Rough figures, taken from calculations and perturbed at random.

Note that the approximate PBE0 (0/2−) charge transition level above the VBM for a complex of a S-for-O substitution and a Mg-for-Hf substitution (S<sub>O</sub>–Mg<sub>Hf</sub>) in m-HfO<sub>2</sub> is about 3.07 eV.
If approximate r2SCAN is used for a complex of an O vacancy defect and an O vacancy defect (Vac<sub>O</sub>–Vac<sub>O</sub>) in hafnon (HfO<sub>4</sub>Si), the resulting association energy for (Vac<sub>O</sub>–Vac<sub>O</sub>)<sup>••</sup> from Vac<sub>O</sub><sup>×</sup> + Vac<sub>O</sub><sup>••</sup> (isolated defects minus complex) is 0.96 eV.
In the case of the Cu Σ5(310) GB with two O interstitials (sites 1 and 2) and one C interstitial (site 3), the segregation energy per point defect from approximate r2SCAN is about -0.84 eV.
With approximate HSE06, the three-dimensional migration energy for Br migration by the interstitial mechanism in BeO (P63mc, wurtzite, charge -1) is about 2.85 eV.
With exchange and correlation described by approximate r2SCAN, the association energy for (Mg<sub>In</sub>–Zr<sub>In</sub>)<sup>•</sup> from Mg<sub>In</sub><sup>×</sup> + Zr<sub>In</sub><sup>•</sup> (isolated defects minus complex) for a complex of a Zr-for-In substitution and a Mg-for-In substitution (Zr<sub>In</sub>–Mg<sub>In</sub>) in bixbyite In<sub>2</sub>O<sub>3</sub> is about 0.4 eV.
The approximate HSE06 result for the 2D migration barrier in the (0 0 1) plane of interstitial Be diffusion in 4H-CSi (P6<sub>3</sub>mc, #186, charge state +2) is 1.79 eV.
Note that the approximate r2SCAN 2D migration barrier in the (0 0 1) plane for interstitial S diffusion in hexagonal BN (P6<sub>3</sub>/mmc, #194, charge state 0) is 0.07 eV.
For interstitial Li next to interstitial O in diamond cubic Si (Fd-3m), the association energy for Fermi level in the middle of the gap (isolated defects minus complex) at the approximate HSE06 level of theory is 0.5 eV.
Method: approximate HSE06; property: metastable (+/0) charge transition level above the VBM; structure: a P-for-Si substitution (P<sub>Si</sub>) in quartz (O<sub>2</sub>Si) (P3<sub>2</sub>21, #154); value: about 6.36 eV.
The predicted valence band offset ΔE<sub>v</sub> (positive if lower in ZrMo<sub>2</sub>O<sub>8</sub>) for the Immm Na<sub>2</sub>PtO<sub>2</sub>(001)/C2/c ZrMo<sub>2</sub>O<sub>8</sub>(001) interface, using approximate r2SCAN+rVV10 with HSE06 band edges, is 3.03 eV.
The value we adopt for the approximate r2SCAN+rVV10 unrelaxed work of separation W<sub>sep</sub> of monolayer Bi2Se3 on AuIn2(111) is 0.6 J/m².
The approximate r2SCAN number for the association energy for (N<sub>O</sub>–Nb<sub>Zr</sub>)′ from N<sub>O</sub>′ + Nb<sub>Zr</sub><sup>×</sup> (isolated defects minus complex) of a complex of a Nb-for-Zr substitution and a N-for-O substitution (Nb<sub>Zr</sub>–N<sub>O</sub>) in baddeleyite (O<sub>2</sub>Zr) is about 0.2 eV.
The entry for the Si<sub>0.5</sub>Ge<sub>0.5</sub>/Si(001) interface (remark: the alloy is an ordered stand-in) records the approximate r2SCAN valence band offset ΔE<sub>v</sub> (positive if lower in Si) as about 0.2 eV.
The approximate r2SCAN+rVV10 prediction for the interfacial work of separation of a Fm-3m ThP(100)/P-62m Pd<sub>2</sub>Si(11-21) stack is 2.11 J/m².
For the Fm-3m SrS(100)/R3m InGaZnO<sub>4</sub>(11-20) interface, we find the approximate r2SCAN+rVV10 with HSE06 band edges conduction band offset ΔE<sub>c</sub> (positive if lower in InGaZnO<sub>4</sub>) to be about 1.4 eV.
